| compound | symmetry | theory | interband ε2 (3 eV) |
|---|---|---|---|
| Ca₂Au₃InPd₄ | P4₂/nmc | ML-r2SCAN | 8 |